Surrogate-model predictions

| formula | space group | case | method | result |
|---|---|---|---|---|
| 3C-GaP | - | Mg on Ga's site next to Sc on Ga's site | ML-estimated HSE06 | complex binding energy with E_F at the conduction band's bottom 0.01 eV |
| monoclinic HfO2 | - | Ca_Hf-Ni_i pair | ML-HSE06 | binding energy (positive if they attract) (Ca_Hf(-2) + Ni_i(+1) → Ca_Hf–Ni_i(-1)) 0.97 eV |
| tetragonal SrTiO3 | - | B on Sr's site next to interstitial Ti | surrogate HSE06 | stabilization energy of the pair in B_Sr(+1) + Ti_i(+4) → B_Sr–Ti_i(+5) 1.3 eV |
| diamond (C) | - | complex of O substituting for C and an extra, interstitial Li atom | surrogate HSE06 | binding energy (positive if they attract) (Fermi level at the conduction band's bottom) 4.94 eV |
| cubic ZnS | - | nearest-neighbour pair of an interstitial C atom and an extra C atom between lattice sites | ML-HSE06 | binding energy for all-neutral constituents 2.79 eV |
| β-Ga2O3 | - | complex of the gallium vacancy and a gallium vacancy | ML-estimated HSE06 | energy released by the reaction v_Ga(-3) + v_Ga(-2) → v_Ga–v_Ga(-5) -0.99 eV |
| molybdenite (MoS2) | P63/mmc | Cl_i defect in the first coordination shell of a single Nb atom replacing Mo | ML-estimated HSE06 | charge-conserving binding energy for Nb_Mo(-1) + Cl_i(0) → Nb_Mo–Cl_i(-1) 0.34 eV |
| zinc-blende BAs | - | nearest-neighbour configuration of the Si-on-As substitution and substitutional P on the B site | ML-predicted HSE06 | binding energy in the neutral charge state 2.23 eV |
| monoclinic ZrO2 | - | Nb_Zr-S_O pair | estimated HSE06 | fixed-charge binding energy for Nb_Zr(+1) + S_O(+4) → Nb_Zr–S_O(+5) -0.44 eV |
| rock-salt MgO | - | In at a site normally held by Mg in the first coordination shell of Ba substituting for Mg | ML-predicted HSE06 | charge-neutral pair binding energy 0.03 eV |
| low quartz (SiO2) | - | Y_Si substitution beside Mg on the Si site | ML-HSE06 | binding energy when E_F lies at mid-gap -0.29 eV |
| 4H-SiC | - | N on C's site next to Zn on C's site | estimated HSE06 | energy lowering upon pairing, N_C(+1) + Zn_C(-2) → N_C–Zn_C(-1) 1.21 eV |
| wurtzite GaN | - | one K atom in an interstitial position as a nearest neighbour of H at an interstitial site | ML-estimated HSE06 | binding energy for H_i(-1) + K_i(+1) → H_i–K_i(0) 0.93 eV |
| diamond cubic Si | - | Mn interstitial next to interstitial Ni | estimated HSE06 | binding energy when E_F lies at the conduction band's bottom 0.34 eV |
| wurtzite ZnO | P63mc | substitutional Mg on the Zn sublattice paired with Y on the Zn site | ML-predicted HSE06 | equilibrium binding energy at the conduction band's bottom 0.01 eV |
| CuAu-type InGaAs2 | - | Ag_Ga substitution next to a V_As vacancy, an ordered alloy | ML-estimated HSE06 | stabilization energy of the pair in Ag_Ga(-1) + v_As(+1) → Ag_Ga–v_As(0) 1.22 eV |
| SiGe, ordered as zinc blende (the real alloy is random) | - | P on Si's site next to Si on Ge's site | ML-estimated HSE06 | binding energy with the Fermi level at the conduction band's bottom 0.3 eV |
| wurtzite BeO | - | nearest-neighbour configuration of the Br_O substitutional defect and Zr at a site normally held by Be | ML-estimated HSE06 | binding energy (positive if they attract) (Br_O(-1) + Zr_Be(-2) → Br_O–Zr_Be(-3)) 1.76 eV |
| alpha-Al2O3 | R-3c | B on Al's site next to Si on O's site | surrogate HSE06 | complex binding energy, B_Al(0) + Si_O(0) → B_Al–Si_O(0) 1.95 eV |
| InGaZnO4 | P2/m | Li-on-In substitution and Be at a site normally held by Ga side by side, an ordered alloy | ML-predicted HSE06 | pair binding energy (Be_Ga(-1) + Li_In(-1) → Be_Ga–Li_In(-2)) 0 eV |
| α-quartz GeO2 | - | Br on O's site next to Mg on Ge's site | ML-HSE06 | binding energy (positive if they attract) (Fermi level at the host's own trapped hole's level) 0.93 eV |
| GaAs (gallium arsenide) | - | vanadium at an interstitial site neighboring a Zn dopant on a Ga site | surrogate HSE06 | E_bind (> 0 is attractive) for Fermi level at the conduction band minimum 0.31 eV |
| A-La2O3 | - | P on O's site next to a vacancy of O | surrogate HSE06 | fixed-charge binding energy for P_O(-1) + v_O(+2) → P_O–v_O(+1) 1 eV |
| β-Si3N4 | P63/m | nearest-neighbor pair of Zr on the Si site and O in place of one N atom | ML-HSE06 | binding energy (positive if they attract) (O_N(-1) + Zr_Si(-2) → O_N–Zr_Si(-3)) 1.49 eV |